Estimates, from a fitted model

Columns: ML-estimated static dielectric constant; ML-estimated energy of formation [eV/atom]; ML-estimated shear modulus [GPa]; ML-estimated Young modulus [gigapascals]
Zn(BrO3)2 7.1 -0.36 14.9 37.6
InClS 11.0 -1.0 14.1 35.6
KSSiN 8.3 -1.2 20.7 52
O6SnTe2 (P21/c) 11.5 -1.4 22.3 56
NaPd2BiSe6 21.7 -0.42 14.2 37.2
MnAg₆Sb₂W₃O₁₈ 20.0 -1.5 34.0 88
Rb₃Sb₀.₀₆V₀.₉₄O₄ 7.6 -2.3 11.7 30.4
Ag₂Mo₀.₃Cr₀.₇O₄ 9.6 -1.1 13.2 35.1
Ba₂Ge₂NiO₇ 9.0 -2.4 36.9 95
NbTiHoO₆ 25.6 -3.4 71 185
RbKS₂O₇ 5.9 -1.9 11.3 27.4
ZnLiSbS₄ 9.6 -0.75 15.3 39.8
LiMg₀.₇Zn₀.₃PO₄ 7.5 -2.8 58 139
In₂N₃ 16.5 0.18 68 172
Ba5Nb2Sb2O15 24.0 -2.8 64 164
TiTbSbO₆ 19.1 -2.9 73 192
CuHoH₃SO₇ 7.4 -1.8 29.4 78
O₃PbTe₀.₉Zr₀.₁ 33.8 -1.3 20.9 52
CoSr₃N₃ 15.4 -0.71 31.6 81
B₂Se₃S₉ 6.1 -0.19 7.2 18.1
BaZrSi₃Bi₄O₁₅ 37.7 -2.5 47.3 115
PbTi₀.₄₇Hf₀.₅₃O₃ 360 -2.6 46.7 120
Pr2MgGeO6 19.8 -3.2 85 212
Ba3(BO3)2 10.4 -3.1 15.9 42.6